Estimates for ideal, clean interfaces

| Formula | Method | Remark | Interfacial work of separation [J m⁻²] |
|---|---|---|---|
| NbTe₄(100)/Nb₄N₅(100) stack | estimated r²SCAN+rVV10 | - | 1.1 |
| Mo(110)/CuPN₂(100) stack | estimated r²SCAN+rVV10 | this method failed a lab check: work of separation | 3.5 |
| TiP₂S₆(100)/BaTe₂(101) stack | estimated r²SCAN+rVV10 | - | 0.3 |
| Ti₃SiC₂(0001)/AlNbO₄(001) stack | estimated r²SCAN+rVV10 | this method failed a lab check: work of separation | 2.4 |
| Dy(101̄0)/PtGe₂(010) stack | estimated r²SCAN+rVV10 | - | 3.2 |
| Hf(0001)/W₂B(101) stack | estimated r²SCAN+rVV10 | - | 5.4 |
| P63/mmc MoS2(0001) on Pna21 ZnGeN2(010) | estimated r²SCAN+rVV10 | - | 0.4 |
| Cu₂HgGeS₄(110)/Cu₂ZnGeS₄(110) stack | estimated r²SCAN+rVV10 | - | 1.7 |
| I4/mcm Mo5Si3(110) on Fm-3m Co2MnGe(110) | estimated r²SCAN+rVV10 | - | 4.1 |
| Pnma NiGe(001) on R-3m Ba2NF(0001) | estimated r²SCAN+rVV10 | this method failed a lab check: work of separation | 0.8 |
| ScSb(100)/tetragonal ZrO₂(001) stack | estimated r²SCAN+rVV10 | this method failed a lab check: work of separation | 0.9 |
| SrNbO₃(010)/NiSb₂(110) stack | estimated r²SCAN+rVV10 | - | 1.8 |
| Cu₃Al(001)/LiF(100) stack | estimated r²SCAN+rVV10 | this method failed a lab check: work of separation | 0.4 |
| PtO₂(100)/RbAu(110) stack | estimated r²SCAN+rVV10 | - | 1.4 |
| I-42d MgGeP2(001) on P-3m1 CaCd2Sb2(0001) | estimated r²SCAN+rVV10 | - | 0.9 |
| Ba(110)–BaO(001) interface | estimated r²SCAN+rVV10 | this method failed a lab check: a work of adhesion's change between two substrates | 0.6 |
| I4/mmm In(001) on P63/mmc BaAgP(0001) | estimated r²SCAN+rVV10 | this method failed a lab check: work of separation | 0.9 |
| Co₂MnGa(110)/MoSi₂(001) stack | estimated r²SCAN+rVV10 | - | 3.8 |
| TiGa₃(001)/PtCoO₂(0001) stack | estimated r²SCAN+rVV10 | - | 5.8 |
| SmRh(110)/AgCd₂GaS₄(100) stack | estimated r²SCAN+rVV10 | this method failed a lab check: work of separation | 1.9 |
| TiGa₃(001)/YGe₃(010) stack | estimated r²SCAN+rVV10 | - | 2.6 |
| Be(0001)/ZnCr₂O₄(110) stack | estimated r²SCAN+rVV10 | this method failed a lab check: work of separation | 2 |
| ZnSnP₂(100)/K₂SO₄(001) stack | estimated r²SCAN+rVV10 | - | 0.2 |
| Mg(0001)/PbTe(100) stack | estimated r²SCAN+rVV10 | this method failed a lab check: work of separation | 0.8 |